Surrogate-model predictions

1. α-quartz SiO2, Cr_int, q = +3: ML-estimated r2SCAN diffusion barrier 0.53 eV